ML estimates for known or invented materials (not first-principles results).

| crystal | functional | remark | effective work function [eV] |
|---|---|---|---|
| crystalline RuTc on amorphous HfO2 with 7 O/nm² between them | ML-r2SCAN meta-GGA | a learned potential made the glass; this method failed a lab check | 5.20 |
| Ni3Zr on amorphous Al2O3 | ML-r2SCAN meta-GGA | a learned potential made the glass; this method failed a lab check | 4.05 |